{"formula": "Li2GeS3", "sg": "Cmc21", "xc": "ML-r2SCAN", "αV/3 at 300 K [10⁻⁶/K]": 15.6}
{"formula": "Pt-Al-Sn compound PtAlSn", "sg": "P3m1", "xc": "ML-r²SCAN, quasi-harmonic to first order", "αV/3 at 300 K (r2SCAN) [10⁻⁶/K]": 10.5}